Machine-learning estimates, not calculations

- orthorhombic PdGe (111) covered by tetragonal MnIr (110): ML-estimated r2SCAN+rVV10 work of separation 3.39 J/m²
- cubic SrSe (100) covered by tetragonal FePt (101): ML-estimated r2SCAN+rVV10 (remark: this method failed a lab check: work of separation) work of separation 0.99 J/m²
- orthorhombic Sc2Te3 (001) covered by tetragonal CuGaTe2 (110): ML-estimated r2SCAN+rVV10 work of separation 0.92 J/m²
- cubic Si (100) covered by B2 NdHg (111): ML-estimated r2SCAN+rVV10 (remark: this method failed a lab check: work of separation) work of separation 2.53 J/m²
- Ta (110)/CdF2 (111) interface: ML-estimated r2SCAN+rVV10 (remark: this method failed a lab check: a work of adhesion's change between two substrates) work of separation 2.04 J/m²
- orthorhombic Ta5B6 (010) covered by tetragonal Pd4S (001): ML-estimated r2SCAN+rVV10 work of separation 5.01 J/m²
- orthorhombic Li2PdO2 (001) covered by C54 RuAl2 (111): ML-estimated r2SCAN+rVV10 work of separation 1.99 J/m²
- tetragonal BaTiO3 (100) covered by orthorhombic Sr2Ta2O7 (010): ML-estimated r2SCAN+rVV10 work of separation 1.42 J/m²